trigonal Cs2Pu(PO4)2 (P-3) was studied in ML-r²SCAN shifted to the HSE06 gap, where its estimated excess of the optical onset over the energy gap equals 0.135 eV.

orthorhombic Rb2AsF5 (Cmcm) was studied in ML-r²SCAN+rVV10, where its E_coh per atom equals 3.87 eV per atom.

Within ML-r²SCAN+rVV10, GaO2 (P-1) (at 300 K) is found to have a percentage contribution of four-phonon processes to the scattering of heat-carrying phonons of 7.9.

Sc2Pt (Pnma) was studied in ML-DFT (r2SCAN), where its imaginary dielectric function ε_2(633 nm) equals 17.0.

Within ML-DFT (r2SCAN), monoclinic MgSb2Se2S2 (C2/m) is found to have an E_coh per atom of 3.17 eV per atom.

CsCr2As7S14 (P21) was studied in ML-r²SCAN+rVV10, where its bulk modulus under hydrostatic loading equals 16 GPa.

triclinic SrZn(CN2)2 (P-1) was studied in ML-DFT (r2SCAN), where its SOC-corrected cohesive energy equals 5.26 eV per atom.

triclinic AuGe8O13 (P1) was studied in ML-r²SCAN+U, where its electron density-of-states effective mass equals 7.4 m_0.

Within ML-DFT (r2SCAN), Ti12Mn3Fe7Rh9 (P4/mmm) is found to have an ε_2^inter(3 eV) of 23.6.

triclinic CaZn3Te4 (P-1) was studied in ML-DFT (r2SCAN), where its refractive index (RI) equals 2.68.

Ti2TaW2C5 (P63/mmc) was studied in ML-DFT (r2SCAN), where its N(E_F) equals 0.266 per eV per atom.

Within ML-r²SCAN+U shifted to the HSE06 gap, LiAg11V12F72 (C2/m) is found to have a direct contribution to the absorption coefficient at 589 nm of 2.7 per μm.

tetragonal AuTi2Sn2 (P4/nmm) was studied in ML-DFT (r2SCAN), where its A^U equals 0.40.

Ba3Mg2CrW2F20 (C2) was studied in ML-r²SCAN+U, where its energy separation to the next conduction band of the same spin equals 0.03 eV.

Within ML-DFT (r2SCAN), monoclinic SmAg2Si2 (P21/m) is found to have a SOC-corrected cohesive energy of 4.20 eV per atom.

Within ML-r²SCAN+rVV10, C16H14CuIN2S3 (P-1) is found to have a stiffness matrix element C13 of 8 GPa.